# Output of a DFT surrogate for materials that may not exist

ML-r²SCAN+rVV10 gives a-(SiO2)0.51(SrO)0.42(WO3)0.07 (remark: a learned potential made the glass) a ρ of 3.78 g/cm3.

ML-r²SCAN+rVV10 predicts that two-layer AuSI2 (remark: this method failed a lab check) has a separation energy per unit area of 0.256 J/m².

ML-r²SCAN+rVV10 with HSE06 band edges predicts that Pm-3m NdHg(110) on F-43m GaSb(100) (remark: this method failed a lab check; 4f levels left out) has an n-type barrier height of 0.43 eV.

ML-r²SCAN with HSE06's shift predicts that a-(WO3)0.646(SiO2)0.296(La2O3)0.058 (remark: a learned potential made the glass; this method failed a lab check) has a predicted Tauc-plot optical bandgap of 4.29 eV.

ML-r²SCAN+rVV10 gives TlGaH4Ir2Cl16 [P2_1] a hole mass of 9.0 m_0.

ML-r²SCAN+rVV10 gives CsRbPbSn [P2_1/c] (temperature: 300) a Tr(κL)/3 of the isotopically pure material at 300 K (BTE, r2SCAN functional) of 0.248 W/m-K.

ML-r²SCAN+rVV10 with HSE06 band edges predicts that the Ti (0001)/α-In2Se3 monolayer (tetrahedral In down) contact (remark: this method failed a lab check) has an n-type barrier height of 0.63 eV.

ML-r2SCAN gives SnCuTi2 [Cmcm] a formation energy from the elements of -0.25 eV/atom.